Machine-learning estimates, not calculations

baddeleyite (zirconium(IV) oxide), complex of chlorine incorporated on the oxygen sublattice and niobium incorporated on the zirconium sublattice (Cl(O)–Nb(Zr)) by estimated HSE06 hybrid DFT (remark: shallow levels aren't counted) => (2+/4+) thermodynamic transition level above the valence band edge 0.39 eV
carborundum (F4̄3m, #216), migration of the oxygen interstitial, 3C, doubly negative by surrogate r2SCAN meta-GGA => migration barrier 2.99 eV
low quartz (silicon(IV) oxide), complex of germanium incorporated on the silicon sublattice and antimony incorporated on the silicon sublattice (Ge(Si)–Sb(Si)) by ML-estimated HSE06 hybrid DFT => pair binding energy (positive means attraction) for Fermi energy at mid-gap -0.01 eV
m-hafnium(IV) oxide, complex of a hafnium vacancy and an oxygen interstitial (V(Hf)–Oᵢ) by estimated HSE06 hybrid DFT => pair binding energy (positive means attraction) for V(Hf)²⁻ + Oᵢ⁰ ⇌ (V(Hf)–Oᵢ)²⁻ 2.07 eV
zinc monoxide (P6₃mc, #186), diffusion of oxygen-site nitrogen via oxygen vacancies, wurtzite, singly negative by ML-predicted HSE06 hybrid DFT => migration barrier 2.83 eV
diamond cubic Si (Fd-3m), Ge on Si's site next to interstitial Cl by ML-HSE06 hybrid DFT (remark: shallow levels aren't counted) => (0/+) thermodynamic transition level above the valence band edge 1.07 eV
α-quartz germanium(IV) oxide, complex of silicon incorporated on the oxygen sublattice and titanium incorporated on the germanium sublattice (Si(O)–Ti(Ge)) by surrogate HSE06 hybrid DFT => pair binding energy (positive means attraction) for neutral defects 0.1 eV
wurtzite gallium mononitride (P6₃mc, #186), complex of fluorine incorporated on the nitrogen sublattice and a lithium interstitial defect (F(N)–Liᵢ) by surrogate HSE06 hybrid DFT (remark: shallow levels aren't counted) => (+/3+) thermodynamic transition level above the valence band edge 1.96 eV
diamond-cubic germanium, complex of substitutional tellurium and a chlorine interstitial defect (Te(Ge)–Clᵢ) by ML-HSE06 hybrid DFT => pair binding energy (positive means attraction) for Te(Ge)²⁺ + Clᵢ⁰ ⇌ (Te(Ge)–Clᵢ)²⁺ 0.08 eV
β-gallium sesquioxide (C2/m, #12), complex of selenium incorporated on the oxygen sublattice and an oxygen vacancy (Se(O)–V(O)) by surrogate HSE06 hybrid DFT => pair binding energy (positive means attraction) for neutral defects 0.35 eV
scandium sesquioxide (Ia3̄, #206), migration of the tantalum interstitial, bixbyite, net charge +5 by surrogate HSE06 hybrid DFT => migration barrier 2.68 eV
cubic yttrium sesquioxide, complex of aluminum incorporated on the yttrium sublattice and iron incorporated on the yttrium sublattice (Al(Y)–Fe(Y)) by ML-HSE06 hybrid DFT => pair binding energy (positive means attraction) for Fermi energy at mid-gap 0.29 eV
bixbyite diindium trioxide, complex of germanium incorporated on the indium sublattice and scandium incorporated on the indium sublattice (Ge(In)–Sc(In)) by ML-HSE06 hybrid DFT => pair binding energy (positive means attraction) for neutral defects 0.03 eV
theta-Al2O3 (C2/m), Ge on Al's site next to La on Al's site by surrogate HSE06 hybrid DFT => pair binding energy (positive means attraction) for Fermi energy at the conduction band edge 0.34 eV
rutile tin(IV) oxide (P4₂/mnm, #136), complex of magnesium incorporated on the tin sublattice and a tin vacancy (Mg(Sn)–V(Sn)) by ML-HSE06 hybrid DFT => pair binding energy (positive means attraction) for Mg(Sn)²⁻ + V(Sn)⁰ ⇌ (Mg(Sn)–V(Sn))²⁻ 0.98 eV
titanium disilicide (Fddd, #70), diffusion of silicon-site cobalt via silicon vacancies, C54 by estimated r2SCAN meta-GGA => migration barrier 1.16 eV
h-boron nitride (P6₃/mmc, #194), complex of iron incorporated on the boron sublattice and indium incorporated on the boron sublattice (Fe(B)–In(B)) by ML-predicted HSE06 hybrid DFT => pair binding energy (positive means attraction) for Fe(B)⁻ + In(B)⁰ ⇌ (Fe(B)–In(B))⁻ 0.36 eV
ordered Hf₀.₅Zr₀.₅O₂ (Pc, #7), complex of indium incorporated on the zirconium sublattice and an iron interstitial defect (In(Zr)–Feᵢ), an ordered alloy by estimated HSE06 hybrid DFT => pair binding energy (positive means attraction) for In(Zr)⁻ + Feᵢ⁴⁺ ⇌ (In(Zr)–Feᵢ)³⁺ 1.08 eV
magnesium monoxide (Fm3̄m, #225), migration of the tin interstitial, rock-salt, net charge 0 by ML-predicted r2SCAN meta-GGA => migration barrier 0.63 eV
zinc telluride (F4̄3m, #216), diffusion of zinc-site tungsten via zinc vacancies, zinc-blende, doubly positive by ML-predicted HSE06 hybrid DFT => migration barrier 1.93 eV